Surrogate-model predictions

## Cmcm CaAg(010) on I41/amd ZrSiO4(110)
surrogate r²SCAN+rVV10 results
remark: this method failed a lab check: work of separation
work of separation: 1.1 J/m²

## HoTl(110) deposited on Ti6Ge5(110)
surrogate r²SCAN+rVV10 results
work of separation: 2.4 J/m²

## Nb3Te(100) deposited on Sr(10-10)
surrogate r²SCAN+rVV10 results
work of separation: 1.6 J/m²

## Pm-3m HfIr3(100) on Fm-3m YP(100)
surrogate r²SCAN+rVV10 results
work of separation: 4.5 J/m²

## Mo2N(001) deposited on Sr2In2O5(100)
surrogate r²SCAN+rVV10 results
remark: this method failed a lab check: work of separation
work of separation: 2.3 J/m²

## δ-NbN(100) deposited on Ba3P4(010)
surrogate r²SCAN+rVV10 results
remark: this method failed a lab check: work of separation
work of separation: 0.8 J/m²

## RbSmO2(0001) deposited on BeO2H2(011)
surrogate r²SCAN+rVV10 results
work of separation: 0.2 J/m²

## LaCd(100) deposited on SrPd5(10-10)
surrogate r²SCAN+rVV10 results
work of separation: 4.3 J/m²

## Ni3Si(110) deposited on Si2N2O(110)
surrogate r²SCAN+rVV10 results
remark: this method failed a lab check: work of separation
work of separation: 2.4 J/m²

## V(110) deposited on Cu2CdSiTe4(001)
surrogate r²SCAN+rVV10 results
remark: this method failed a lab check: work of separation
work of separation: 2.2 J/m²

## CuInSe2(101) deposited on KHoS2(0001)
surrogate r²SCAN+rVV10 results
work of separation: 0.3 J/m²

## Ti2O3(0001) deposited on Ni(110)
surrogate r²SCAN+rVV10 results
work of separation: 2.5 J/m²

## Pd3Te2(021) deposited on PaAs2(001)
surrogate r²SCAN+rVV10 results
work of separation: 1.5 J/m²

## Bi2Ir2O7(100) deposited on β-W(100)
surrogate r²SCAN+rVV10 results
work of separation: 5 J/m²

## Ti(10-11) deposited on CdP2(100)
surrogate r²SCAN+rVV10 results
remark: this method failed a lab check: work of separation
work of separation: 2.5 J/m²

## Sr2Nb2O7(010) deposited on AgAlS2(101)
surrogate r²SCAN+rVV10 results
work of separation: 0.6 J/m²